Values estimated by a neural network for materials that may not exist

ML-r²SCAN gives the (310) surface of LaCoP (I41md, No. 109) a work function of 3.2 eV.
ML-r²SCAN gives La2MgPdO6 (R-3, No. 148) a hole effective mass of 2.5 m0.